These calculated values have been blurred a little, so none is exact

approximate HSE gives a substitutional Li impurity at the Ga site complexed with a substitutional Zn impurity at the Ga site in β-Ga2O3 a transition level above valence band (-1/-2) of 1.72 eV. approximate HSE predicts that a substitutional Al impurity at the Hf site complexed with a substitutional Sr impurity at the Hf site in HfZrO4 [Pc] (an ordered alloy) (remark: the host may rearrange around Al_Hf–Sr_Hf(0); the host may rearrange around Al_Hf–Sr_Hf(-1)) has a transition level above valence band (0/-1) of 0.86 eV. approximate HSE predicts that Ga on Al's site next to Si on Al's site in α-Al2O3 [R-3c] has a transition level above valence band (+1/-1) of 7.29 eV. approximate HSE predicts that a substitutional Si impurity at the B site complexed with the H interstitial in h-BN has a transition level above valence band (+2/0) of 1 eV. approximate HSE gives N on O's site next to Sr on Hf's site in HfO2 [Pca21] a transition level above valence band (+1/0) of 1.23 eV. approximate HSE gives As on Ga's site next to O on As's site in zinc-blende GaAs [F-43m] (remark: at or just beyond a band edge in HSE06) a transition level above valence band (-1/-3) of 1.56 eV. approximate HSE predicts that Bi at a substitutional site complexed with Bi at a substitutional site in diamond cubic Si has a transition level above valence band (+2/+1) of 0.81 eV. approximate HSE predicts that a substitutional Y impurity at the Al site complexed with a substitutional Y impurity at the Al site in 2H-AlN has a transition level above valence band (+1/0) of 0.68 eV. approximate HSE predicts that a substitutional Ga impurity at the Ge site complexed with a substitutional Ga impurity at the Ge site in rutile GeO2 [P42/mnm] has a transition level above valence band (0/-1) of 0.22 eV. approximate HSE predicts that Si on Y's site next to Si on Y's site in cubic Y2O3 [Ia-3] (remark: the host may rearrange around Si_Y–Si_Y(0)) has a transition level above valence band (+2/0) of 4.61 eV. approximate HSE gives a substitutional Ge impurity at the Zr site complexed with a substitutional N impurity at the O site in monoclinic ZrO2 (remark: the host may rearrange around Ge_Zr–N_O(+7); Ge_Zr–N_O(+7) may not be converged; Ge_Zr–N_O(+5) has rearranged away from the named sites) a transition level above valence band (+7/+5) of 0.54 eV. approximate HSE predicts that a substitutional F impurity at the N site in wurtzite GaN has a transition level above valence band (+2/0) of 2.33 eV. approximate HSE predicts that a substitutional Al impurity at the Si site complexed with an O vacancy in hafnon (HfSiO4) has a transition level above valence band (0/-1) of 3.59 eV. approximate HSE gives S on C's site next to interstitial C in C [Fd-3m] (remark: the host may rearrange around S_C–C_i(0); the host may rearrange around S_C–C_i(-1)) a transition level above valence band (0/-1) of 4.53 eV. approximate HSE predicts that Nb on Sn's site next to a vacancy of Sn in rutile SnO2 [P42/mnm] (remark: Nb_Sn–v_Sn can rearrange into a lower defect) has a transition level above valence band (-2/-3) of 2.41 eV. approximate HSE gives a substitutional C impurity at the O site complexed with a substitutional Hf impurity at the Si site in low quartz (SiO2) (remark: C_O–Hf_Si(+2) may not be converged; C_O–Hf_Si(+1) may not be converged; the host may rearrange around C_O–Hf_Si(+1); the host may rearrange around C_O–Hf_Si(+2)) a transition level above valence band (+2/+1) of 2.88 eV.